Predictions of a model fitted to DFT for possibly hypothetical materials (not first-principles results).

crystal, space group, method, remark, result
amorphous P18Al7Se75, -, ML-r²SCAN+rVV10, a learned potential made the glass, ρ 3.87 g cm⁻³
I₂V, "P2₁/c, #14", ML-r²SCAN+rVV10 and HSE06, -, ε_s 5.45